Estimates, from a fitted model

Columns: ML-estimated thermal conductivity k [W/(cm K)]; ML-estimated linear coefficient of thermal expansion [ppm/K]
Ag2SnMg, 0.63 24
GdSr4B3O10, 0.0153 9
SrFPbBiSe3, 0.0067 18
beryllium diphosphide, 0.379 5.7
Sc0.97Yb0.03BO3, 0.191 4.3
BeAl1.9Cr0.1O4, 0.185 6.9
Li3N0.98Y0.02, 0.065 22
Cd0.8Sr0.2F2, 0.0154 19
Bi6C3F9Y, 0.0176 21
Ni2ErAs2, 0.177 14
Sc5Y3O12, 0.063 9
Al1.2Fe0.8NGa, 0.124 11
VCuSe2, 0.0182 13
CuCo0.47Sn1.53S4, 0.0100 12
Fe3Sb4Zn3 (I-43d, No. 220), 0.055 16
La1.77Ca1.23Te4 (I-43d, No. 220), 0.0110 13
Ba0.53Sr0.47SnO3, 0.0375 9
AsCa2, 0.0251 17
BaIn2Ga4SiS12, 0.0081 10
Co2Zr2Yb2Gd2O13, 0.0271 7.7
AuCuSe, 0.0079 11
Cu0.578K0.102Ag0.3InTe2, 0.0115 11
LiY0.59Lu0.41F4, 0.0425 13
Pr2Pt2O7, 0.0498 7.8